Ca3Mg3(SbO4)4 (P21/c) was studied in ML-r2SCAN, where its energy of formation equals -2.38 eV per atom.
Within ML-r2SCAN+rVV10, amorphous Ge0.24As0.23S0.53 (remark: a learned potential made the glass) is found to have a formation energy of -0.17 eV/atom.